Machine-learning estimates for materials that may not exist (not calculations)

ML-r²SCAN with HSE06 band edges predicts that Al substituting for Hf in Ca2Hf7O16 in R-3 (remark: further charges may be stable) has a transition level above valence band (0/-1) of 1.17 eV.
ML-r²SCAN with hybrid band edges predicts that amorphous GaYO3 on GaN (remark: a learned potential made the glass; this method failed a lab check) has an electron barrier of 0.98 eV.